1. crystalline Al3Hf on amorphous ZrO2 with 4.5 O/nm² between them: ML-r2SCAN (remark: a learned potential made the glass; this method failed a lab check) effective work function 3.6 eV
2. Zn5Au4Ti(102) slab (P4/mmm): ML-r2SCAN work function 4.5 eV
3. a-Hf0.51Al0.37Y0.12Ox: ML-r2SCAN (remark: a learned potential made the glass) static dielectric constant 16
4. Cr2Se2S(130) slab (C2/m), from the bulk band edges: ML-r2SCAN+rVV10 ionization energy 5.5 eV